Cd4ZnSe5 (R3m), neutral Se vacancy by ML-r²SCAN+rVV10 -> change in total cell magnetization due to one vacancy 0.00 μB
TaTi3B4 (Pm-3m) by ML-r²SCAN -> L* 76
PbNa6I8 (R-3) by ML-HSE -> estimated Eg (direct) 4.2 eV
Pd2LaNbO6 (R3), at 300 K by ML-r²SCAN+U -> anharmonic phonon linewidth as a percentage of phonon frequency (weighted by heat capacity) 3.0
CuBaSF (P4/nmm), Mg_Cu center by ML-DD-RSH-CAM (remark: further charges may be stable) -> donor level (+1/0) below Ec 0.3 eV
IrY8Ge3Te4 (R-3m) by ML-r²SCAN -> universal elastic anisotropy index 0.6
Ga2Zn15Ti10Mg3 (P-3m1) by ML-r²SCAN -> DOS at the Fermi level 0.40 per eV per atom
Ga2BiTe4 (P4/nnc), T/K = 300 by ML-r²SCAN+rVV10 -> κph 2.1 W/m-K